Estimated by a model fitted to DFT

compound; method; remark; work of separation [J/m²]
Pm-3m NiAl (110) on top of C2/m Nb6C5 (110); surrogate r2SCAN+rVV10; -; 3.1
Fm-3m Rh2P (100) on top of F-43m GaAs (100); surrogate r2SCAN+rVV10; this method failed a lab check: work of separation; 3.7
P-3m1 Ta2C (0001) on top of P-3m1 CaI2 (0001); surrogate r2SCAN+rVV10; this method failed a lab check: work of separation; 0.4
Pnma Ca2Ge(001) on P-421m BaSe3(001); surrogate r2SCAN+rVV10; -; 1.9
I4/mmm Sr2TiO4 (001) on top of R-3m CdCN2 (01-12); surrogate r2SCAN+rVV10; -; 0.6
Pm-3m ScAl3 (111) on top of P4/mmm NbIr (101); surrogate r2SCAN+rVV10; -; 4.2
Pbca PdSe2 (001) on top of F-43m InP (100); surrogate r2SCAN+rVV10; -; 0.6
Pm-3m HfRu (111) on top of Fm-3m YB12 (111); surrogate r2SCAN+rVV10; -; 5.2
P63/mmc Zr(10-10) on R-3c Fe2O3(10-11); surrogate r2SCAN+rVV10; this method failed a lab check: work of separation; 4
R-3m PtCoO2 (0001) on top of P6/mmm ThNi2 (10-11); surrogate r2SCAN+rVV10; -; 5.4
P-43m Cu3TaS4 (110) on top of Pnma LaFeO3 (100); surrogate r2SCAN+rVV10; -; 1.1
Co (0001) in contact with VN (001); surrogate r2SCAN+rVV10; this method has passed no lab check, and failed one on pairs that react; 2.9
P63/mmc Co (0001) on top of Fd-3m Si (110); surrogate r2SCAN+rVV10; this method failed a lab check: work of separation; 3.6
P63/mmc Cr2AlC (0001) on top of Cmcm CrB (021); surrogate r2SCAN+rVV10; -; 6.3
P4mm PbTiO3 (210) on top of Pm-3m BaSnO3 (110); surrogate r2SCAN+rVV10; -; 2.1
P63/mmc Cr2AlC(0001) on P21/m MoTe2(001); surrogate r2SCAN+rVV10; -; 2
Pnma Ni2Ge (100) on top of P-1 HfZrO4 (001) [baddeleyite (001)]; surrogate r2SCAN+rVV10; this method failed a lab check: work of separation; 1.4
Pm-3m ZrRu (100) on top of Pnma NiSi (001); surrogate r2SCAN+rVV10; -; 4.3
Pm-3m BaNbO3 (111) on top of P4132 Ta3Al2C (100); surrogate r2SCAN+rVV10; -; 3
P-6m2 MoP (0001) on top of Fm-3m Na2Se (110); surrogate r2SCAN+rVV10; this method failed a lab check: work of separation; 1.3
P6322 Ni3N (10-11) on top of Pm-3m Ni3Si (110); surrogate r2SCAN+rVV10; -; 4.5
I-42d AgGaTe2(110) on Immm Na2PtO2(001); surrogate r2SCAN+rVV10; -; 0.5
Fm-3m Al(110) on I4/mmm Bi2O2Te(103); surrogate r2SCAN+rVV10; this method failed a lab check: work of separation; 1.2
Im-3m Nb (100) on top of P41212 Ti5Si4 (001); surrogate r2SCAN+rVV10; -; 4.3